Machine-learning estimates, not calculations

{"compound": "zircon (ZrSiO4)", "system": "vanadium interstitial defect adjacent to a substitutional P impurity at the Si site", "method": "ML-predicted HSE06", "remark": "shallow levels aren't counted", "ε(0/+1) − E_v [eV]": 4.78}
{"compound": "zinc-blende ZnS", "space_group": "F-43m", "system": "Ag on Zn's site next to C on S's site", "method": "estimated HSE06", "binding energy (attraction positive) for Ag_Zn(-1) + C_S(-1) → Ag_Zn–C_S(-2) [eV]": -0.13}
{"compound": "bixbyite Y2O3", "system": "Cl_O-O_Y complex", "method": "ML-predicted HSE06", "defect-pair binding energy for Cl_O(+1) + O_Y(-3) → Cl_O–O_Y(-2) [eV]": 2.86}
{"compound": "monoclinic ZrO2", "system": "nearest-neighbour pair of substitutional Be on the Zr site and the Ta_Zr substitutional defect", "method": "ML-predicted HSE06", "binding energy (positive if they attract) (Be_Zr(0) + Ta_Zr(+1) → Be_Zr–Ta_Zr(+1)) [eV]": 0.25}
{"compound": "alpha-Al2O3", "system": "1NN complex of Ti on the Al sublattice with an interstitial F atom", "method": "ML-predicted HSE06", "remark": "shallow levels aren't counted", "transition level for +1/0 relative to the VBM [eV]": 1.08}
{"compound": "3C-SiC", "space_group": "F-43m", "system": "nearest-neighbor pair of interstitial Co and a N atom occupying a C site", "method": "surrogate HSE06", "remark": "shallow levels aren't counted", "ε(+1/0) referenced to the valence band edge [eV]": 2.08}
{"compound": "hafnon, HfSiO4", "system": "Mn on Si's site next to Si on Hf's site", "method": "surrogate HSE06", "binding energy (positive if they attract) (Mn_Si(-1) + Si_Hf(0) → Mn_Si–Si_Hf(-1)) [eV]": 1.08}
{"compound": "diamond cubic silicon", "space_group": "Fd-3m", "system": "complex formed by interstitial vanadium and interstitial hydrogen", "method": "estimated HSE", "pairing energy for neutral pair from neutral constituents (positive = bound) [eV]": 2.19}
{"compound": "rhombohedral LaAlO3", "system": "nearest-neighbor pair of an extra, interstitial F atom and Y substituting for La", "method": "estimated HSE06", "Fermi-level-dependent binding energy at the conduction band's bottom [eV]": 0.16}
{"compound": "bixbyite In2O3", "space_group": "Ia-3", "system": "Mo_In substitutional defect directly beside substitutional Ti on the In site", "method": "surrogate HSE06", "energy lowering upon pairing, Mo_In(+2) + Ti_In(+1) → Mo_In–Ti_In(+3) [eV]": -0.54}
{"compound": "monoclinic HfO2", "system": "nearest-neighbor pair of a N_i interstitial and an extra, interstitial copper atom", "method": "ML-HSE06", "remark": "shallow levels aren't counted", "transition level above valence band (-2/-4) [eV]": 5.5}
{"compound": "Hf0.5Zr0.5O2 in hafnia's polar orthorhombic form, with Hf and Zr in alternate (001) planes", "system": "In at a site normally held by Zr in the first coordination shell of W on the Zr sublattice", "method": "ML-estimated HSE06", "remark": "shallow levels aren't counted", "thermodynamic charge transition level (-4/-5) from the valence band [eV]": 5.49}
{"compound": "wurtzite ZnO", "system": "As_O-Mn_Zn pair", "method": "estimated HSE06", "binding energy (attraction positive) for As_O(-1) + Mn_Zn(0) → As_O–Mn_Zn(-1) [eV]": 0.39}
{"compound": "InGaZnO4", "space_group": "P2/m", "system": "complex of Ca substituting for In and Si in place of one O atom, an ordered alloy", "method": "surrogate HSE06", "binding energy (attraction positive) for Ca_In(-1) + Si_O(+6) → Ca_In–Si_O(+5) [eV]": 2.94}
{"compound": "hexagonal GaN", "system": "one Hf atom in place of a host Ga atom paired with I substituting for N at nearest-neighbour distance", "method": "ML-estimated HSE06", "binding energy evaluated at mid-gap [eV]": -1}
{"compound": "β-Ga2O3", "space_group": "C2/m", "system": "complex of interstitial O and the P_O substitutional defect at nearest-neighbour separation", "method": "ML-estimated HSE06", "association energy for P_O(-1) + O_i(0) → P_O–O_i(-1) [eV]": 1.11}
{"compound": "bulk 2H-MoS2", "system": "lithium on the molybdenum site paired with a selenium atom occupying a sulfur site", "method": "ML-predicted HSE06", "binding energy (positive if they attract) (Li_Mo(-3) + Se_S(0) → Li_Mo–Se_S(-3)) [eV]": 0.01}
{"compound": "wurtzite AlN", "system": "N_i defect paired with the Fe-on-Al substitution at nearest-neighbour distance", "method": "surrogate HSE06", "reaction energy gain for Fe_Al(-1) + N_i(-1) → Fe_Al–N_i(-2) [eV]": 0.29}
{"compound": "zinc-blende InP", "system": "H_i defect as a nearest neighbour of Li at a site normally held by In", "method": "ML-estimated HSE06", "binding energy (positive if they attract) (between neutral defects) [eV]": 2.33}
{"compound": "beta-N4Si3", "system": "interstitial vanadium adjacent to a Mg dopant on a Si site", "method": "ML-DFT-HSE06", "complex binding energy (> 0 is attractive) for EF at the VBM [eV]": 1.85}
{"compound": "zinc-blende ZnSe", "system": "interstitial Na atom as a nearest neighbour of the Zn monovacancy", "method": "ML-predicted HSE06", "energy gain upon v_Zn(-2) + Na_i(+1) → v_Zn–Na_i(-1) [eV]": 1.33}
{"compound": "alpha-quartz GeO2", "space_group": "P3121", "system": "nearest-neighbor pair of an extra, interstitial H atom and Ti at a Ge site", "method": "estimated HSE06", "energy gain upon Ti_Ge(0) + H_i(-1) → Ti_Ge–H_i(-1) [eV]": 0.59}
{"compound": "tetragonal SrTiO3", "system": "nearest-neighbor pair of a vacancy on the Sr site and Zr in place of one Sr atom", "method": "ML-predicted HSE06", "stabilization energy of the pair in Zr_Sr(+2) + v_Sr(0) → Zr_Sr–v_Sr(+2) [eV]": 0.23}
{"compound": "h-BN", "space_group": "P63/mmc", "system": "C at a N site paired with an extra, interstitial Ni atom", "method": "estimated HSE06", "binding energy (positive if they attract) (Fermi level at the valence band's top) [eV]": 1.26}
{"compound": "InGaAs2", "space_group": "P-4m2", "system": "interstitial Lu atoms with charge +3, ordered zinc-blende", "method": "ML-estimated HSE06", "kinetic barrier to long-range diffusion [eV]": 1.35}